Estimates for ideal, clean interfaces

## Au (111) on a SrMoO3 (110) substrate
ML-r2SCAN+rVV10 results
remark: this method has passed no lab check, and failed one on pairs that react
interface separation energy: 1.3 J m-2

## Pm-3n W(100) on Fm-3m CaS(100)
ML-r2SCAN+rVV10 results
remark: this method failed a lab check: work of separation
work of separation per unit area: 1.4 J m-2

## Hf3Si2 (111) [P4/mbm]/NbIr3 (100) [Pm-3m] junction
ML-r2SCAN+rVV10 results
work of separation per unit area: 5.3 J m-2

## Ta2B (001) [I4/mcm]/Ti2GaN (0001) [P63/mmc] junction
ML-r2SCAN+rVV10 results
work of separation per unit area: 5.3 J m-2

## NiSi2 (111) [Fm-3m]/ZnF2 (100) [P42/mnm] junction
ML-r2SCAN+rVV10 results
remark: this method failed a lab check: work of separation
work of separation per unit area: 0.9 J m-2

## YPt2 (110) [Fd-3m]/RbPrSe2 (10-14) [R-3m] junction
ML-r2SCAN+rVV10 results
remark: this method failed a lab check: work of separation
work of separation per unit area: 1.2 J m-2

## LaMg (110) [Pm-3m]/SnO2 (100) [P42/mnm] junction
ML-r2SCAN+rVV10 results
remark: this method failed a lab check: work of separation
work of separation per unit area: 4.9 J m-2

## CaZrO3 (010) [Pnma]/Al4C3 (0001) [R-3m] junction
ML-r2SCAN+rVV10 results
work of separation per unit area: 1.5 J m-2

## Sr2SnS4 (100) [Ama2]/InTaO4 (110) [P2/c] junction
ML-r2SCAN+rVV10 results
work of separation per unit area: 1 J m-2

## Zr5Si3 (10-10) [P63/mcm]/Nb2GaC (0001) [P63/mmc] junction
ML-r2SCAN+rVV10 results
work of separation per unit area: 4.6 J m-2

## P63/mmc Ti2AlN(10-10) on P3121 BaZnO2(10-10)
ML-r2SCAN+rVV10 results
remark: this method failed a lab check: work of separation
work of separation per unit area: 2.1 J m-2

## TbTe (100) [Fm-3m]/MgO (100) [Fm-3m] junction
ML-r2SCAN+rVV10 results
remark: this method failed a lab check: work of separation
work of separation per unit area: 0.3 J m-2

## TiN (100) [Fm-3m]/TaB2 (0001) [P6/mmm] junction
ML-r2SCAN+rVV10 results
work of separation per unit area: 2.8 J m-2

## ZrC (100) [Fm-3m]/TaB (111) [Cmcm] junction
ML-r2SCAN+rVV10 results
work of separation per unit area: 3.1 J m-2

## Os (0001) on a Sr-terminated SrHfO3 (101) substrate
ML-r2SCAN+rVV10 results
remark: this method failed a lab check: a work of adhesion's change between two substrates
interface separation energy: 0.9 J m-2

## ZrRh3 (111) [Pm-3m]/PaAs2 (001) [P4/nmm] junction
ML-r2SCAN+rVV10 results
work of separation per unit area: 3.2 J m-2